To the reader: each result here is what a machine-learned model estimates the named functional would give, not a calculation or measurement. Some random noise has been added.

The E_bind (positive means attraction) for neutral pair from neutral constituents obtained with ML-predicted HSE06 for a nickel interstitial next to an iron interstitial in cubic yttrium oxide is 0.8 eV.
Note that the ML-predicted HSE06 association energy (neutral pair from neutral constituents, positive if bound) for a Sc–Ba defect pair (Scᵢ–Ba_Be) in bromellite (BeO) is 0.21 eV.
The binding energy (neutral defects, positive if bound) obtained with ML-predicted HSE06 for the silicon-hafnium pair (Si$_{\mathrm{As}}$–Hf$_{\mathrm{i}}$) in cubic BAs (F$\bar{4}$3m, no. 216) is 2.37 eV.
Here the binding energy (positive if they attract) (between neutral defects) for the Bᵢ–Bi_{As} pair in CuAu-I ordered InGaAs₂ (P4̄m2, an ordered alloy) is given by ML-predicted HSE06 as -0.38 eV.
If you need the pairing energy (> 0 is attractive) for neutral pair from neutral constituents for the chlorine-silver pair (Clᵢ–Agᵢ) in rutile SnO₂, ML-predicted HSE06 gives about 2.0 eV.
